# Properties predicted by machine learning for possibly hypothetical materials

When a-Si0.43Mg0.44Al0.13O1.5 is calculated with ML-DFT-r2SCAN (remark: a learned potential made the glass), the formation energy is -2.95 eV/atom.